Rough figures, taken from calculations and perturbed at random.

Evaluating the binding energy (positive if they attract) (Fermi level at the valence band's top) for C on Si's site next to interstitial F in zinc-blende SiGe (F-43m, an ordered alloy) (remark: C_Si–F_i(+1) can rearrange into a lower defect; C_Si(0) can rearrange into a lower defect; F_i(+1) can rearrange into a lower defect; F_i can rearrange into a lower defect) with approximate HSE06 gives about 0.26 eV.
Approximate PBE0 binding energy (positive if they attract) (La_Hf(-1) + Ta_Hf(-2) → La_Hf–Ta_Hf(-3)) for a Ta atom occupying a Hf lattice site adjacent to a La atom occupying a Hf lattice site in HZO (Pc, monoclinic, ordered arrangement of the alloy atoms) (remark: some electrons of La_Hf–Ta_Hf(-3) may be the host's own): about 0.11 eV.
When Si on a lattice site adjacent to Ge on a lattice site in carbon (Fd-3m, cubic) is treated with approximate HSE06, the binding energy (positive if they attract) (Fermi level at the valence band's top) is about -2.54 eV.
Checked the approximate HSE06 binding energy (positive if they attract) (Fermi level at the valence band's top) for Fe at an interstitial site adjacent to B on a lattice site in diamond cubic silicon (Fd-3m, cubic) and got about 0.57 eV.
